Estimates, from a fitted model

ML-estimated melting point [kelvins]:
Sn₂P, 743
I2O7, 465
Li₂GeC₃F₁₅, 345
Sr₅As₃, 1747
Yb₅Si₃ [P6₃/mcm, no. 193], 1603
Co₃Ge, 1351
AlICl₄, 373
Cr1.68Ce0.3Se3 [R-3], 1455
Nb₁₃Rb, 2157
MgSnP2, 1190
NaHgI₃, 512
ScTl₂, 1171
Co₂Au, 1458
NaAsCSe, 643
C₂₃Se₄H₁₂NO₆F₃ [P1̄, no. 2], 542
Ho₂₆Rh₈In₉, 1322
Br2O, 321
Hf2Ag, 1713
FeInS₃, 1213
VInCo₂ [Fm3̄m, no. 225], 1582
BaFe₂, 1084
CrF₀.₂Cl₂.₈ [C2/m, no. 12], 828
LuSn₂, 1346
LuCu [Pm3̄m, no. 221], 1357